# ML estimates for materials that may not exist (not calculations)

TiP$_{2}$S$_{6}$ (#84), neutral point defect V$_{\mathrm{S}}$, S-rich regime | ML-r2SCAN+rVV10 | unrelaxed formation energy: 1.57 eV
BaAu$_{2}$Bi$_{2}$ (#139), neutral point defect V$_{\mathrm{Ba}}$, Ba-rich regime | ML-r2SCAN meta-GGA | unrelaxed formation energy: 3.85 eV
CaNbP$_{2}$NO$_{7}$ (#162), neutral point defect V$_{\mathrm{P}}$, P-rich regime | ML-r2SCAN meta-GGA | unrelaxed formation energy: 16.0 eV
SnSeTe (#14), neutral point defect V$_{\mathrm{Te}}$, Te-rich regime | ML-r2SCAN+rVV10 | unrelaxed formation energy: 1.98 eV
CuP (P63/mmc), neutral Cu vacancy, Cu-rich | ML-r2SCAN meta-GGA | unrelaxed formation energy: 0.63 eV
CaCoSn (Pnma), neutral Ca vacancy, Ca-rich | ML-r2SCAN meta-GGA | unrelaxed formation energy: 2.64 eV
PdAuRe2N4 (Pmm2), neutral N vacancy, N-rich | ML-r2SCAN meta-GGA | unrelaxed formation energy: 1.79 eV
SrMn3HfN5 (P4/nmm), neutral N vacancy, N-rich | ML-r2SCAN meta-GGA | unrelaxed formation energy: 1.48 eV
Cu$_{3}$MoWO$_{6}$S$_{3}$ (#176), neutral point defect V$_{\mathrm{W}}$, W-rich regime | ML-r2SCAN meta-GGA | unrelaxed formation energy: 14.5 eV
Ga$_{7}$InN$_{8}$ (#8), neutral point defect V$_{\mathrm{In}}$, In-rich regime | ML-r2SCAN meta-GGA | unrelaxed formation energy: 6.6 eV
La6BiS12 (R-3), neutral S vacancy, S-rich | ML-r2SCAN meta-GGA | unrelaxed formation energy: 0.99 eV
SrInP (Pnma), neutral Sr vacancy, Sr-rich | ML-r2SCAN meta-GGA | unrelaxed formation energy: 3.51 eV
InGa$_{7}$Sb$_{8}$ (#216), neutral point defect V$_{\mathrm{In}}$, In-rich regime | ML-r2SCAN+rVV10 | unrelaxed formation energy: 2.81 eV
ZnCO$_{3}$ (#161), neutral point defect V$_{\mathrm{Zn}}$, Zn-rich regime | ML-r2SCAN meta-GGA | unrelaxed formation energy: 6.8 eV
CaCd$_{4}$NiSe$_{6}$ (#2), neutral point defect V$_{\mathrm{Se}}$, Se-rich regime | ML-r2SCAN+rVV10 | unrelaxed formation energy: 3.13 eV
Ca5LaPd5Pt3 (Cmmm), neutral Ca vacancy, Ca-rich | ML-r2SCAN meta-GGA | unrelaxed formation energy: 2.91 eV
Mg$_{4}$CaMn$_{2}$O$_{6}$Cr$_{2}$ (#115), neutral point defect V$_{\mathrm{O}}$, O-rich regime | ML-r2SCAN meta-GGA | unrelaxed formation energy: 5.8 eV
In3GaN4 (Cm), neutral Ga vacancy, Ga-rich | ML-r2SCAN meta-GGA | unrelaxed formation energy: 8.1 eV
YbHgSn (#186), neutral point defect V$_{\mathrm{Yb}}$, Yb-rich regime | ML-r2SCAN meta-GGA | unrelaxed formation energy: 1.75 eV
CoNbO3 (C2/m), neutral Co vacancy, Co-rich | ML-r2SCAN meta-GGA | unrelaxed formation energy: 1.55 eV
Li$_{2}$TcO$_{3}$ (#15), neutral point defect V$_{\mathrm{O}}$, O-rich regime | ML-r2SCAN meta-GGA | unrelaxed formation energy: 5.03 eV
RhIn$_{8}$Bi$_{2}$ (#8), neutral point defect V$_{\mathrm{Rh}}$, Rh-rich regime | ML-r2SCAN meta-GGA | unrelaxed formation energy: 1.72 eV
WNi$_{3}$ (#221), neutral point defect V$_{\mathrm{Ni}}$, Ni-rich regime | ML-r2SCAN meta-GGA | unrelaxed formation energy: 1.67 eV
K$_{2}$Na$_{3}$B$_{3}$ (#164), neutral point defect V$_{\mathrm{Na}}$, Na-rich regime | ML-r2SCAN meta-GGA | unrelaxed formation energy: 1.09 eV
La$_{2}$MoRh$_{3}$Ge$_{4}$ (#115), neutral point defect V$_{\mathrm{Mo}}$, Mo-rich regime | ML-r2SCAN meta-GGA | unrelaxed formation energy: 0.97 eV
P2S3 (R-3m), neutral P vacancy, P-rich | ML-r2SCAN+rVV10 | unrelaxed formation energy: 1.98 eV
Zr(TiO$_{3}$)$_{2}$ (#31), neutral point defect V$_{\mathrm{Ti}}$, Ti-rich regime | ML-r2SCAN meta-GGA | unrelaxed formation energy: 17.6 eV
La2Ac2CuHg2 (C2/m), neutral Cu vacancy, Cu-rich | ML-r2SCAN meta-GGA | unrelaxed formation energy: 0.67 eV
Li5In8 (R3m), neutral In vacancy, In-rich | ML-r2SCAN meta-GGA | unrelaxed formation energy: 0.77 eV
Mg$_{10}$(O$_{2}$)(CO$_{4}$)$_{6}$ (#147), neutral point defect V$_{\mathrm{C}}$, C-rich regime | ML-r2SCAN meta-GGA | unrelaxed formation energy: 11.7 eV
Fe$_{2}$InF (#194), neutral point defect V$_{\mathrm{F}}$, F-rich regime | ML-r2SCAN meta-GGA | unrelaxed formation energy: 4.01 eV
WP$_{2}$ (#139), neutral point defect V$_{\mathrm{W}}$, W-rich regime | ML-r2SCAN meta-GGA | unrelaxed formation energy: 2.76 eV